Approximate values from a learned model for real and hypothetical materials.

We ran ML-DFT-r2SCAN on glassy Si0.81Ta0.13Y0.06O1.357N0.452 (remark: a learned potential made the glass) and found that its estimated energy gap including band tails is 2.72 eV.
When a (1 1 0)-oriented surface of Pt2Ta (space group I4/mmm) is calculated with ML-r2SCAN+rVV10, the work function φ is 4.99 eV.